Approximate values from a learned model for real and hypothetical materials

[ML-r²SCAN+rVV10] Nb3Se4(10-10) on a NiSi(011) substrate (remark: this method failed a lab check): separation work = 1.62 J/m²